Estimates from a network trained on simulations for real and hypothetical materials

We ran ML-r2SCAN+U on BaMnO4Sr (I4mm, No. 107) and found that its C11 is 235 GPa.